# ML estimates for known or invented materials (not first-principles results)

ML-r2SCAN with HSE06 band edges gives the LaGe/β-Ga$_2$O$_3$ (001) interface (remark: this method failed a lab check) a Schottky barrier to the conduction band of -0.1 eV.
an ML model of a dielectric-dependent hybrid + spin-orbit coupling predicts that a KTaO$_3$/BiYO$_3$ heterostructure grown on NdScO$_3$(001) (remark: this method failed a lab check) has an E$_v$(KTaO$_3$) - E$_v$(BiYO$_3$) of -1.1 eV.
ML-r2SCAN predicts that the Co$_2$B/InAs (100) interface has an areal energy density of the interface of 1.7 J/m2.
ML-HSE06 + spin-orbit coupling gives a Zn$_{0.875}$Mg$_{0.125}$S$_{0.9375}$Te$_{0.0625}$/In$_{0.125}$Al$_{0.875}$P heterostructure grown on GaAs$_{0.875}$Sb$_{0.125}$(001) (remark: this method failed a lab check) an E$_v$(Zn$_{0.875}$Mg$_{0.125}$S$_{0.9375}$Te$_{0.0625}$) - E$_v$(In$_{0.125}$Al$_{0.875}$P) of -0.4 eV.
ML-r2SCAN+U gives K2Co(TeO3)2 [R-3m] a bulk modulus K of 48 GPa.
an ML model of the study of a defect (r2SCAN, against HSE06's band edges) predicts that interstitial Mg in In2Mo3O12 [Pbcn] (remark: further charges may be stable) has a ΔE$_f$ of the defect at midgap under optimal growth conditions for its formation of 0.5 eV.
ML-r2SCAN predicts that Co$_{69}$Zr$_4$B$_{27}$ glass (remark: a learned potential made the glass; the modulus is about 15% above a fully relaxed glass's) has a Young's modulus E of 194 GPa.
ML-r2SCAN predicts that a (001)-oriented Tl3GdBr6 surface [#12] has a specific surface energy of 0.1 J/m2.
ML-r2SCAN+rVV10 with HSE06 band edges predicts that Fe (110)/ZrO2-terminated BaZrO$_3$ (001) has a Schottky barrier to the conduction band of 1.3 eV.
ML-r2SCAN predicts that Pa$_6$Fe$_6$CuAu$_2$ [R$\bar{3}$m, #166] has a predicted electronic band gap of 0.0 eV.
ML-r2SCAN predicts that amorphous Al$_{0.7}$Sc$_{0.3}$O$_{0.6}$N$_{0.6}$ (remark: a learned potential made the glass) has a low-frequency dielectric constant of 13.
ML-RPBE predicts that the (010) surface of MgTi5C5 [C2/m] has an adsorption energy of atomic chlorine at the GGA-RPBE level of -2.1 eV.